Compound, Symmetry, Theory, Interband ε2 (0.75 eV)
Hf3Ni4Si4, Immm, ML-r2SCAN, 33.7
orthorhombic SrSi₃GeAu₁₂O₂, Cmcm, ML-r2SCAN, 41.9
orthorhombic Pt₃Pd₃Cu₃Ga₄, Cmmm, ML-r2SCAN, 44.6
Sr5LaRh4, C2/m, ML-r2SCAN, 30.7